Approximate values from a learned model for real and hypothetical materials.

Within ML-r2SCAN on a learned potential's paths, Si migration by the vacancy mechanism in La2Co9Si (Immm) (path: the easiest) is found to have a migration barrier of 1.7 eV. Within ML-HSE06 on a learned potential's paths, interstitial Ga (Ga_i) diffusion in Ga5C3N (P63mc) (ion charge: 3, path: the easiest) is found to have a migration barrier of 0.7 eV. O migration by the interstitial mechanism in Ba3CoSb2O9 (P63/mmc) (charge: -2, path: the easiest) was studied in ML-r2SCAN+U on a learned potential's paths, where its migration barrier equals 0.9 eV. Migration of the As vacancy in K6GeAsSe11 (P-421m) (ion charge: 2, path: the easiest) was studied in ML-HSE06 on a learned potential's paths, where its migration barrier equals 1.0 eV. Within ML-r2SCAN on a learned potential's paths, Sr migration by the vacancy mechanism in Sr2Nb2O7 (Cmc21) (charge: 2, path: the easiest) is found to have a migration barrier of 2.4 eV. Interstitial Mg (Mg_i) diffusion in Mg2BeS3 (Fdd2) (ion charge: 2, path: the easiest) was studied in ML-r2SCAN on a learned potential's paths, where its migration barrier equals 0.6 eV. Within ML-r2SCAN+rVV10 on a learned potential's paths, migration of the Se vacancy in MnVSe3S (P3c1) (path: the easiest) is found to have a migration barrier of 1.1 eV. Interstitial B (B_i) diffusion in LiBaBO3 (P213) (ion charge: 4, path: the easiest) was studied in ML-r2SCAN on a learned potential's paths, where its migration barrier equals 0.6 eV. Within ML-HSE06 on a learned potential's paths, O migration by the vacancy mechanism in Mg3Ni3Po4O14 (Pnna) (charge: -2, path: the easiest) is found to have a migration barrier of 0.8 eV. Interstitial Sr (Sr_i) diffusion in SrGa4O7 (C2/c) (ion charge: 2, path: the easiest) was studied in ML-HSE06 on a learned potential's paths, where its migration barrier equals 0.6 eV. Ag migration by the vacancy mechanism in Ag3PS4 (Pmn21) (charge: 1, path: the easiest) was studied in ML-r2SCAN on a learned potential's paths, where its migration barrier equals 0.3 eV. Within ML-r2SCAN on a learned potential's paths, migration of the Nb vacancy in Nb4Si (P4bm) (path: the easiest) is found to have a migration barrier of 0.7 eV. Within ML-r2SCAN on a learned potential's paths, Si migration by the vacancy mechanism in Sr4Pu9Zn2Si12 (Pbam) (path: the easiest) is found to have a migration barrier of 1.2 eV. Within ML-r2SCAN on a learned potential's paths, migration of the Ba vacancy in BaTa2O6 (C2221) (ion charge: 2, path: the easiest) is found to have a migration barrier of 2.2 eV. Within ML-HSE06 on a learned potential's paths, migration of the O vacancy in Sr3PbO4 (R3m) (ion charge: -2, path: the easiest) is found to have a migration barrier of 0.9 eV. Interstitial Zn (Zn_i) diffusion in ZnCN2 (I-42d) (ion charge: 2, path: the easiest) was studied in ML-HSE06 on a learned potential's paths, where its migration barrier equals 0.2 eV.